| compound | symmetry | method | remark | predicted energy gap [eV] |
|---|---|---|---|---|
| CaPt2Sb2 | P21/m | ML-hybrid DFT (HSE06) | - | 0.0 |
| orthorhombic Na2PtSe2 | Cmc2_1 | ML-HSE06+D3 | - | 1.9 |
| rhombohedral Li2BiSbSe4 | R-3m | ML-hybrid DFT (HSE06) | - | 1.2 |
| monoclinic DyLa2MnO8 | P2_1/m | ML-hybrid DFT (HSE06) | 4f levels left out | 1.4 |
| tetragonal LiLaGeSiN4 | I-4 | ML-hybrid DFT (HSE06) | - | 4.3 |
| tetragonal Ti2Co2SnTe | P-4m2 | ML-hybrid DFT (HSE06) | - | 1.4 |
| trigonal Mg2Tl2GeO7 | P-3 | ML-hybrid DFT (HSE06) | - | 2.2 |
| tetragonal SrSm2FeS5 | I4/mcm | ML-hybrid DFT (HSE06) | 4f levels left out | 0.8 |